According to an ML model of a dielectric-dependent hybrid+SOC, the junction between NaSbO3 and Y0.5La0.5ScO3, pseudomorphic on PbSn0.75Ti0.25O3(001) (remark: this method failed a lab check) has a VBO (NaSbO3 relative to La0.5Y0.5ScO3) of -0.52 eV.
At the ML model of a dielectric-dependent hybrid+SOC level, the junction between K0.5Ag0.5Ta0.5Nb0.5O3 and KNbO3, pseudomorphic on KTa0.75Nb0.25O3(001) (remark: this method failed a lab check) shows a VBO (K0.5Ag0.5Ta0.5Nb0.5O3 relative to KNbO3) of 0.16 eV.
At the ML model of a dielectric-dependent hybrid+SOC level, the junction between PbTi0.75Zr0.25O3 and KSbO3, pseudomorphic on PbSn0.5Ti0.5O3(001) (remark: this method failed a lab check) shows a VBO (PbZr0.25Ti0.75O3 relative to KSbO3) of 1.27 eV.
According to an ML model of a dielectric-dependent hybrid+SOC, Ba0.5Sr0.5Zr0.25Hf0.75O3/Sr0.5Ca0.5ZrO3 on Sr0.5Pb0.5SnO3(001) (remark: this method failed a lab check) has a VBO (Ba0.5Sr0.5Zr0.25Hf0.75O3 relative to Sr0.5Ca0.5ZrO3) of 0.01 eV.
According to an ML model of a dielectric-dependent hybrid+SOC, the junction between Bi0.5Y0.5ScO3 and SrSn0.75Hf0.25O3, pseudomorphic on LaGaO3(001) (remark: this method failed a lab check) has a VBO (Y0.5Bi0.5ScO3 relative to SrHf0.25Sn0.75O3) of 1.73 eV.
At the ML model of a dielectric-dependent hybrid+SOC level, the junction between β-Al0.25In0.25Ga1.5O3 and β-Ga1.5Al0.5O3, pseudomorphic on β-Al0.75Ga1.25O3(010) (remark: this method failed a lab check) shows a VBO (β-Al0.25In0.25Ga1.5O3 relative to β-Al0.5Ga1.5O3) of -0.02 eV.
According to an ML model of a dielectric-dependent hybrid+SOC, the junction between LaAlO3 and Ag0.5K0.5TaO3, pseudomorphic on NdScO3(001) (remark: this method failed a lab check) has a VBO (LaAlO3 relative to K0.5Ag0.5TaO3) of -0.11 eV.
According to an ML model of a dielectric-dependent hybrid+SOC, the junction between SrHfO3 and BaSnO3, pseudomorphic on SrZr0.5Hf0.5O3(001) (remark: this method failed a lab check) has a VBO (SrHfO3 relative to BaSnO3) of 0.01 eV.
According to an ML model of a dielectric-dependent hybrid+SOC, SrHfO3/Ba0.5Sr0.5HfO3 on Ba0.5Sr0.5HfO3(001) (remark: this method failed a lab check) has a VBO (SrHfO3 relative to Ba0.5Sr0.5HfO3) of -0.03 eV.
At the ML model of a dielectric-dependent hybrid+SOC level, the junction between YScO3 and Ba0.5Ca0.5Zr0.25Hf0.75O3, pseudomorphic on K0.5Na0.5Ta0.25Nb0.75O3(001) (remark: this method failed a lab check) shows a VBO (YScO3 relative to Ba0.5Ca0.5Zr0.25Hf0.75O3) of 0.55 eV.
At the ML model of a dielectric-dependent hybrid+SOC level, BaZr0.25Hf0.75O3/Ba0.5Sr0.5ZrO3 on LaInO3(001) (remark: this method failed a lab check) shows a VBO (BaZr0.25Hf0.75O3 relative to Ba0.5Sr0.5ZrO3) of 0.03 eV.
At the ML model of a dielectric-dependent hybrid+SOC level, the junction between β-Ga1.25Al0.75O3 and β-In0.25Al0.75GaO3, pseudomorphic on β-Ga2O3(010) (remark: this method failed a lab check) shows a VBO (β-Al0.75Ga1.25O3 relative to β-Al0.75In0.25GaO3) of 0.00 eV.
According to an ML model of a dielectric-dependent hybrid+SOC, CaSn0.75Ge0.25O3/SrTiO3 on LaScO3(001) (remark: this method failed a lab check) has a VBO (CaSn0.75Ge0.25O3 relative to SrTiO3) of -0.89 eV.
According to an ML model of a dielectric-dependent hybrid+SOC, the junction between Y0.5Bi0.5Al0.75Sc0.25O3 and CaSnO3, pseudomorphic on LaAl0.75Lu0.25O3(001) (remark: this method failed a lab check) has a VBO (Y0.5Bi0.5Al0.75Sc0.25O3 relative to CaSnO3) of 1.73 eV.
According to an ML model of a dielectric-dependent hybrid+SOC, Sr0.5Pb0.5SnO3/Sr0.5Ca0.5ZrO3 on BaZrO3(001) (remark: this method failed a lab check) has a VBO (Sr0.5Pb0.5SnO3 relative to Sr0.5Ca0.5ZrO3) of 0.82 eV.
According to an ML model of a dielectric-dependent hybrid+SOC, the junction between BaSnO3 and NaTaO3, pseudomorphic on SrSnO3(001) (remark: this method failed a lab check) has a VBO (BaSnO3 relative to NaTaO3) of -0.42 eV.